Properties predicted by machine learning.

Calculations on LaxY1−xScO3 (x = 0.5)/YGaO3 grown on KNbO3(001) with an ML model of a dielectric-dependent hybrid + spin-orbit coupling (remark: this method failed a lab check) yield a valence band offset of La0.5Y0.5ScO3 with respect to YGaO3 of 0.0 eV.
Calculations on Pd2Ta (Fd-3m) with ML-r²SCAN yield a free-carrier plasma frequency of 4.7 eV.
With ML-r²SCAN, we obtain for the (103) surface plane of Bi2InRb3 (Ibam) a surface energy γ of 0.2 J m-2.
With ML-r²SCAN, we obtain for CeBa2Li2S5 (C2/m) a predicted E_gap of 1.2 eV.
Calculations on Zn0.4375Mg0.5625S0.6875Te0.3125/AlAs grown on GaAs(001) with ML-HSE06 + spin-orbit coupling (remark: this method failed a lab check) yield a valence band offset of Zn0.4375Mg0.5625S0.6875Te0.3125 with respect to AlAs of -0.3 eV.
Calculations on the neutral Te vacancy (Vac_Te) in copper vanadium telluride (P-43m) (Te-rich limit) with ML-r2SCAN+rVV10 yield a defect formation enthalpy ΔH_f of 3.4 eV.
Calculations on bilayer CdBiS4 with ML-r2SCAN+rVV10 (remark: this method failed a lab check) yield a work of adhesion (W_ad) of 0.42 J m-2.
With ML-r²SCAN, we obtain for MgSr3SiN4 (Pnna) (absolute temperature 300 K) a k_L (no isotope scattering) of 4 W m⁻¹ K⁻¹.
Calculations on Te on Ga's site in In3GaTe4 (R3m) with ML-DD-RSH-CAM (remark: further charges may be stable) yield a trap level E_t − E_v (+1/0) of 0.3 eV.
Calculations on Fm-3m BaF2(110) on I4/mmm CaO2(001) with ML-r2SCAN+rVV10 with HSE06 band edges yield a valence band offset of BaF2 with respect to CaO2 of -2.7 eV.
With ML-r2SCAN+rVV10 with HSE06 band edges, we obtain for ML MoS2/Rh(110) (remark: this method failed a lab check) an n-SBH of 0.9 eV.
Calculations on Hf4NiRh (P2/c) with ML-r²SCAN yield a modulus of rigidity of 42 GPa.
With ML-r2SCAN with HSE06 band edges, we obtain for Si substituting for Ga (Si_Ga) in ordered Al0.75Ga0.25N (Cm) (remark: further charges may be stable) a trap level E_t − E_v (+1/0) of 4.8 eV.
With ML-r2SCAN+rVV10, we obtain for C10H10N4O8Ce (P21) a predicted E_gap of 1.6 eV.
Calculations on GaZn2CoCa (P4/mmm) with ML-r²SCAN yield a free-carrier plasma frequency of 2.6 eV.
Calculations on LaPt2 on CdS(10-10) with ML-r²SCAN yield an interfacial energy of -0.5 J m-2.
With ML-r²SCAN, we obtain for CuCdSe4 (P21/c) an E_form of -0.3 eV per atom.
Calculations on the (001) surface plane of In3IrAu12 (Pmm2) with ML-r²SCAN yield a surface energy γ of 0.8 J m-2.
Calculations on ML MoTe2 with an a-Y0.8La0.2O1.5 overlayer with ML-r2SCAN with hybrid band edges (remark: a learned potential made the glass; this method failed a lab check) yield a conduction band offset of Y0.8La0.2O1.5 with respect to MoTe2 of 2.9 eV.
With ML-r²SCAN, we obtain for amorphous Co84Nb9Ga7 (remark: a learned potential made the glass) a formation energy E_f of 0.1 eV per atom.
With an ML model of the study of a defect (r2SCAN, against HSE06's band edges, with one trapped carrier's self-interaction removed), we obtain for a Li interstitial defect (Li_i) in ferrous molybdate (P2/c) (remark: further charges may be stable) a defect formation energy (DFE) with E_F at the center of the band gap, under defect-favoring growth conditions of 0.6 eV.
Calculations on the YB2/c-BN(110) interface with ML-r2SCAN with HSE06 band edges (remark: this method failed a lab check) yield an n-SBH of 2.5 eV.
Calculations on a hexagonal MoP(10-10)/tetragonal AgGaS2(101) stack with ML-r2SCAN+rVV10 (remark: this method failed a lab check) yield an ideal work of separation (W_sep) of 0.9 J m-2.
Calculations on Fm-3m Rb2PtCl6(110) on Fm-3m ZrO2(110) with ML-r2SCAN+rVV10 with HSE06 band edges yield a valence band offset of Rb2PtCl6 with respect to ZrO2 of -1.2 eV.
Calculations on SrZrO3/SrSnO3 grown on LaSc0.5Lu0.5O3(001) with an ML model of a dielectric-dependent hybrid + spin-orbit coupling (remark: this method failed a lab check) yield a conduction band offset of SrSnO3 with respect to SrZrO3 of -2.0 eV.
Calculations on GaSb/In0.6875Al0.3125As on In0.75Al0.25As(001) with ML-HSE06 + spin-orbit coupling (remark: this method failed a lab check) yield a valence band offset of GaSb with respect to In0.6875Al0.3125As of 0.9 eV.
Calculations on BaLaTa2O3N3 (P1) with ML-HSE06 yield a static dielectric constant of 61.
With ML-r²SCAN, we obtain for Pt9LiSc2 (P4/mmm) an E_form of -0.9 eV per atom.
Calculations on a-Si18.8Mg12.8Ti6O62.4 with ML-r²SCAN (remark: a learned potential made the glass) yield a static relative permittivity of 8.
With ML-r²SCAN, we obtain for a-Zn–La–O–N (32.8 at.% Zn, 17.6 at.% La, 30.2 at.% O and 19.3 at.% N) (remark: a learned potential made the glass) a static relative permittivity of 21.
With ML-r²SCAN, we obtain for C18H18INOS (P-1) an isotopically pure average lattice thermal conductivity at room temperature (r2SCAN, BTE) of 1.2 W m⁻¹ K⁻¹.
Calculations on a film of Ru(0001) on Mo-ended Mo2B(001) (CuAl2 structure) with ML-r2SCAN+rVV10 (remark: this method failed a lab check) yield a separation work of 5.8 J m-2.